a-Ta<sub>17.6</sub>Hf<sub>5.8</sub>Zr<sub>4.9</sub>Si<sub>2.1</sub>O<sub>69.6</sub>
functional: ML-r²SCAN
remark: a learned potential made the glass
static dielectric constant: 17.4

V<sub>4</sub>Co<sub>5</sub>Sb<sub>5</sub> in Pmna, No. 53
functional: ML-r²SCAN
remark: without LO-TO splitting
highest zone-center phonon frequency: 315 cm-1